Ge$_{16}$PdRh$_{7}$Au$_{4}$ (space group F$\bar{4}$3m)
functional: ML-DFT-r2SCAN
bulk modulus: 133 GPa

LiPrGe$_{2}$ (space group Pnma)
functional: ML-DFT-r2SCAN
bulk modulus: 61 GPa